* TiC8 [I4/mmm]: ML-r2SCAN meta-GGA shear wave velocity 6.56 km s⁻¹